Machine-learning estimates, not calculations

{"formula": "hafnium(IV) oxide", "sg": "Pca2₁, orthorhombic", "case": "Oᵢ–Lu_{Hf} pair", "xc": "ML-estimated HSE06", "binding energy (positive if they attract) (Lu_Hf(-1) + O_i(0) → Lu_Hf–O_i(-1)) [eV]": 0.28}
{"formula": "low quartz (silicon(IV) oxide)", "case": "Kᵢ–As_{Si} pair", "xc": "ML-estimated HSE06", "remark": "shallow levels aren't counted", "transition level above valence band (+2/+1) [eV]": 2.9}
{"formula": "theta-aluminum(III) oxide", "case": "Sb_{Al}–Cd_{Al} pair", "xc": "surrogate HSE06", "binding energy (positive if they attract) (Cd_Al(0) + Sb_Al(+2) → Cd_Al–Sb_Al(+2)) [eV]": 0.18}
{"formula": "monoclinic zirconium(IV) oxide", "sg": "P2₁/c, monoclinic", "case": "Niᵢ–Sc_{Zr} pair", "xc": "surrogate HSE06", "remark": "shallow levels aren't counted", "transition level below conduction band (+2/+1) [eV]": 4.03}
{"formula": "zincblende gallium monophosphide", "case": "Li_{Ga}–In_{Ga} pair", "xc": "ML-estimated HSE06", "binding energy (positive if they attract) (In_Ga(0) + Li_Ga(-2) → In_Ga–Li_Ga(-2)) [eV]": 0.02}
{"formula": "rutile tin(IV) oxide", "sg": "P4₂/mnm, tetragonal", "case": "S_{O}–B_{Sn} pair", "xc": "ML-predicted HSE06", "binding energy (positive if they attract) (B_Sn(-1) + S_O(+4) → B_Sn–S_O(+3)) [eV]": 4.14}
{"formula": "zincblende gallium(III) antimonide", "case": "Cuᵢ–Ti_{Ga} pair", "xc": "estimated HSE06", "binding energy (positive if they attract) (Fermi level at the valence band's top) [eV]": -0.15}
{"formula": "hexagonal La2O3", "sg": "P-3m1", "case": "Cl on O's site next to Fe on La's site", "xc": "estimated HSE06", "binding energy (positive if they attract) (Cl_O(+1) + Fe_La(-3) → Cl_O–Fe_La(-2)) [eV]": 1.44}